Estimated by a model fitted to DFT

trigonal MgI2(0001)/zinc-blende AlSb(111)B was studied in ML-predicted r2SCAN+rVV10, where its interfacial work of separation equals 0.2 J m-2.
Within ML-predicted r2SCAN+rVV10, tetragonal Pd4S(100)/monoclinic Ga2O3(100) (remark: this method failed a lab check: work of separation) is found to have an interfacial work of separation of 1.2 J m-2.
Within ML-predicted r2SCAN+rVV10, TaN(10-10) [P-62m]/bcc Cs(110) is found to have an interfacial work of separation of 1.1 J m-2.
trigonal CaO2H2(0001)/rhombohedral Ba2PCl(0001) was studied in ML-predicted r2SCAN+rVV10, where its interfacial work of separation equals 0.2 J m-2.
cubic Cs2PtCl6(100)/orthorhombic Cd2GeAs4(001) was studied in ML-predicted r2SCAN+rVV10, where its interfacial work of separation equals 0.2 J m-2.
hexagonal Ta3AlC2(0001)/monoclinic As2Te3(100) was studied in ML-predicted r2SCAN+rVV10 (remark: this method failed a lab check: work of separation), where its interfacial work of separation equals 2.3 J m-2.
cubic TaN(100)/antifluorite Rh2P(100) was studied in ML-predicted r2SCAN+rVV10, where its interfacial work of separation equals 4 J m-2.
Within ML-predicted r2SCAN+rVV10, P63/mmc Hf(0001) on Fm-3m Cu(111) is found to have an interfacial work of separation of 4 J m-2.
Within ML-predicted r2SCAN+rVV10, cubic BaNbO3(100)/cubic LaNi2(100) is found to have an interfacial work of separation of 2 J m-2.
Within ML-predicted r2SCAN+rVV10, F-43m CdSe(100) on Pa-3 RuSe2(100) is found to have an interfacial work of separation of 1 J m-2.
Within ML-predicted r2SCAN+rVV10, rhombohedral CuGaO2(01-12)/cubic BaSe(100) is found to have an interfacial work of separation of 0.6 J m-2.
Within ML-predicted r2SCAN+rVV10, hexagonal CdS(10-10)/trigonal CaCd2Sb2(0001) is found to have an interfacial work of separation of 0.6 J m-2.
Within ML-predicted r2SCAN+rVV10, W(110) on top of Ca-terminated CaTiO3(010) (remark: this method failed a lab check: a work of adhesion's change between two substrates) is found to have an interfacial work of separation of 1.5 J m-2.
rhombohedral ZnSnF6(01-12)/hexagonal GaN(11-20) was studied in ML-predicted r2SCAN+rVV10, where its interfacial work of separation equals 1.5 J m-2.
Within ML-predicted r2SCAN+rVV10, orthorhombic Pt2Ge3(201)/orthorhombic Hf3AlN(021) is found to have an interfacial work of separation of 3.7 J m-2.
orthorhombic FeAl3Si2(110)/trigonal CaCd2Sb2(0001) was studied in ML-predicted r2SCAN+rVV10 (remark: this method failed a lab check: work of separation), where its interfacial work of separation equals 1.3 J m-2.
AgMg(110) on top of Zr-terminated CaZrO3(010) was studied in ML-predicted r2SCAN+rVV10 (remark: this method failed a lab check: a work of adhesion's change between two substrates), where its interfacial work of separation equals 1.1 J m-2.
Within ML-predicted r2SCAN+rVV10, R-3 SbI3(01-12) on Fm-3m PbS(111) is found to have an interfacial work of separation of 0.3 J m-2.
cubic FeCo(110)/rhombohedral NiS(11-20) was studied in ML-predicted r2SCAN+rVV10, where its interfacial work of separation equals 3.1 J m-2.
pyrochlore Bi2Ru2O7(110)/cubic K2SnCl6(110) was studied in ML-predicted r2SCAN+rVV10 (remark: this method failed a lab check: work of separation), where its interfacial work of separation equals 0.7 J m-2.
tetragonal Mo5Si3(101)/orthorhombic Cu2SnTe3(121) was studied in ML-predicted r2SCAN+rVV10, where its interfacial work of separation equals 2.8 J m-2.
Within ML-predicted r2SCAN+rVV10, AgMg(110) on top of α-silicon nitride-structured Si3N4(10−10) (remark: this method failed its lab check) is found to have an interfacial work of separation of 2.2 J m-2.
trigonal ZrTe2(0001)/rhombohedral Pt3Te4(0001) was studied in ML-predicted r2SCAN+rVV10, where its interfacial work of separation equals 0.4 J m-2.
Within ML-predicted r2SCAN+rVV10, tetragonal FePt(101)/rhombohedral CuGaO2(11-20) (remark: this method failed a lab check: work of separation) is found to have an interfacial work of separation of 1.5 J m-2.
Within ML-predicted r2SCAN+rVV10, tetragonal TiSb2(101)/fcc Rh(100) is found to have an interfacial work of separation of 3.9 J m-2.
HfO2(010) [Pbca]/ilmenite-type CaSnO3(01-12) was studied in ML-predicted r2SCAN+rVV10, where its interfacial work of separation equals 1.8 J m-2.
Within ML-predicted r2SCAN+rVV10, cubic YbHg(111)/cubic PtSn2(111) is found to have an interfacial work of separation of 1.8 J m-2.
Within ML-predicted r2SCAN+rVV10, hexagonal Pd2Si(0001)/hexagonal MoC(11-20) is found to have an interfacial work of separation of 3.5 J m-2.
Pm-3m HoTl(110) on Pnma SrCaGe(001) was studied in ML-predicted r2SCAN+rVV10 (remark: this method failed a lab check: work of separation), where its interfacial work of separation equals 1.3 J m-2.
Pb(001) on Nb2O5(100) (B-type pentoxide structure) was studied in ML-predicted r2SCAN+rVV10 (remark: this method failed a lab check: a work of adhesion's change between two substrates), where its interfacial work of separation equals 0.5 J m-2.
Within ML-predicted r2SCAN+rVV10, cubic ScPd3(111)/hexagonal MoN(11-20) is found to have an interfacial work of separation of 3.5 J m-2.
P-62m Pd2Si(0001) on Fm-3m CaF2(111) was studied in ML-predicted r2SCAN+rVV10 (remark: this method failed a lab check: work of separation), where its interfacial work of separation equals 0.5 J m-2.